crystal, symmetry, functional, interband ε2 (1 eV)
Sr₄Mg₄AlB₂Ir, #12, ML-r2SCAN, 26.3